Within ML-r2SCAN meta-GGA, TiNbAl2Ga2Pt4 (#123) is found to have a ρ × λ (worst axis) of 25.2 ×10⁻¹⁶ Ω m².